Formula, Symmetry, Theory, Remark, Result
Cd(0001) coating on HfO2(100) (polar orthorhombic hafnia structure), -, ML-r²SCAN+rVV10 with HSE06 band edges, -, n-SBH 1.40 eV
Zr3Y gate on a-SiO2, -, ML-r2SCAN, a learned potential made the glass; this method failed a lab check, metal gate effective work function 3.35 eV
Li3Na2Cs2Cl7, P-1, ML-r2SCAN, -, G 9.0 GPa
"interface of AlSb0.9375As0.0625 with In0.25Al0.5625Ga0.1875As0.5625Sb0.4375, strained to AlSb (001)", -, ML-HSE06+SOC, this method failed a lab check, CBO (second layer relative to the first layer) -0.53 eV